| Compound | Symmetry | Case | Theory | Remark | Result |
|---|---|---|---|---|---|
| Sc(CN2)F | P21/m | - | ML-DFT-HSE06 | - | predicted bandgap energy 3.79 eV |
| Mn2Ti3SnO12 | C2/m | interstitial Li | ML-DFT-HSE06 | further charges may be stable | E(0/+1) - E$_{VBM}$ 2.40 eV |
| ZrRhGe | F$\bar{4}$3m, No. 216 | (100) slab | ML-DFT-r2SCAN | - | WF 3.87 eV |
| La$_3$Zn$_5$ | Cmcm, No. 63 | (310) slab | ML-DFT-r2SCAN | - | WF 3.14 eV |
| Sm$_5$O$_4$ | Im$\bar{3}$m, No. 229 | - | ML-DFT-r2SCAN | - | E$_f$ -2.63 eV per atom |
| amorphous Fe71W29 | - | - | ML-DFT-r2SCAN | a learned potential made the glass | material density 11.88 g/cm³ |
| K$_2$Hf$_2$O$_5$ | Pnna, No. 52 | - | ML-DFT-r2SCAN | - | E$_f$ -3.12 eV per atom |
| NaLiCr4S13 | P-6 | - | ML-DFT-r2SCAN | - | hole eff. mass 4.9 mₑ |
| Al–P–Si–K–O glass (14.8 at.% Al, 9.8 at.% P, 7.6 at.% Si, 4 at.% K and 63.8 at.% O) | - | - | ML-r2SCAN+rVV10 | a learned potential made the glass | material density 2.41 g/cm³ |
| BaCa$_2$As$_2$O$_8$ | R$\bar{3}$m, No. 166 | - | ML-DFT-r2SCAN | - | ε$_{inf}$ 3.29 |
| LiInGaGeSb | R3m | (11-20) surface | ML-DFT-r2SCAN | - | WF 4.14 eV |
| largely disordered CuHf on amorphous Al2O3 | - | - | ML-DFT-r2SCAN | a learned potential made the glass | work per unit area to separate the interface without relaxation 3.75 J m-2 |
| La$_2$ZrCr$_3$SnO$_{16}$ | P$\bar{1}$, No. 2 | - | ML-DFT-r2SCAN | - | isotopically pure average lattice thermal conductivity at room temperature (r2SCAN, BTE) 1.35 W/m·K |
| Cs$_2$S(001)/Sb$_2$S$_3$(101) stack, fit 2 | - | - | ML-r2SCAN+rVV10 | this method failed a lab check | ideal work of separation 0.47 J m-2 |
| La3Ga2FeRh2 | P-1 | (1-11) surface | ML-RPBE | - | adsorption energy of atomic hydrogen at the GGA-RPBE level -0.57 eV |
| Ca$_6$Zr$_2$H$_{15}$ | Imm2, No. 44 | (101) slab | ML-DFT-r2SCAN | - | surface energy γ 0.69 J m-2 |